Machine-learning estimates, not calculations

* hexagonal Ru7B3(10-10) covered by cubic LaMg(100): ML-predicted r²SCAN+rVV10 work of separation 3.87 J/m²
* Pm-3m HoTl(110) on P6/mmm YCu5(10-10): ML-predicted r²SCAN+rVV10 work of separation 2.51 J/m²